Crystal; Functional; Remark; Result
amorphous In0.9Al0.1O1.5 on 4H-SiC; ML-r2SCAN with hybrid band edges; "a learned potential made the glass; this method failed a lab check"; E_c(In0.9Al0.1O1.5) - E_c(4H-SiC) -1.8 eV
Fm-3m NaCl(110) on Pnma GeSe(001); ML-r2SCAN+rVV10; this method failed a lab check; work of separation 0.3 J/m2